crystal  theory  contact potential across the interface [eV]
TiB2 (0001)/Pd3Sn (100) interface  ML-r2SCAN+rVV10  0.12
LaCuO3 (11-20)/RuB2 (100) interface  ML-r2SCAN+rVV10  0.90